Properties predicted by machine learning for materials that may not exist.

Antisite Ca on the Y sublattice (Ca_{Y}) in Hg2AgYCa2O6 (P2_1/m) (under the most favorable growth conditions for the defect) was studied in ML-r2SCAN with HSE06 band edges (remark: further charges may be stable), where its defect formation enthalpy with the Fermi energy at midgap equals 0.02 eV.